PbCoHBP₂O₉ in #5 by ML-r2SCAN+U => shear modulus of elasticity 43 GPa
TiNi3 on GaN(000-1) by ML-r2SCAN with HSE06 band edges (remark: this method failed a lab check) => electron barrier height 1.0 eV
Ta₂NbMoB₄ in #38 by ML-r2SCAN => E_f -0.8 eV atom⁻¹
rhombohedral Al₂O₃(0001)/B2 TlCl(110) interface by ML-r2SCAN+rVV10 (remark: this method failed a lab check) => interface separation energy 1.0 J/m^2
Ca₅Al₂As₆ in #55 by ML-HSE06 => E_f -1.1 eV atom⁻¹
SiO in P2221, F on O's site by ML-r2SCAN with HSE06 band edges (remark: further charges may be stable) => E(+1/0) - E_VBM 0.8 eV
amorphous SiO₂/HfO₂ stack with an oxide layer whose cations are 50% germanium and 50% strontium by ML-r2SCAN (remark: a learned potential made the glass; this method failed a lab check; the HfO2 is largely crystalline) => threshold-voltage change (ΔVTH) -0.63 V
crystalline NiRh on top of a-Al₂O₃ by ML-r2SCAN (remark: a learned potential made the glass) => unrelaxed interfacial separation energy per unit area 1.3 J/m^2